Estimates, from a fitted model

For each compound: ML-estimated volume per atom [Å³ per atom]; ML-estimated Debye temperature θ_D [K]; ML-estimated compression modulus [GPa]
Lu₀.₃₃Pr₀.₆₇VO₄ is 14.09 389 120
BaCd2As2H8O12 is 11.30 324 47
Si₁₉Al₁₉SOs₆ is 15.89 466 130
Ga₂AgH₆C₃S is 12.81 236 17
CaKBi2Nb3Se12 is 26.7 177 33
Li₂HgN₂Cl₂O₁₂ is 13.17 241 25
HfCdS₃ is 22.0 239 65
Y₃AlN is 21.4 423 90